Estimates, from a fitted model

# ML-estimated heat conductivity [W/m·K]; ML-estimated highest Γ-point phonon frequency [cm-1]
Fe2HgS4: 2.75 391
LiGa2: 32.6 323
ZnTb2S4: 2.33 355
GeSn2As3: 19.7 170
CuGa1.4Ge0.6S4: 2.09 412
InWTe3: 1.70 216
KZnBi: 2.11 171
SrGa4Ni2S9: 1.89 431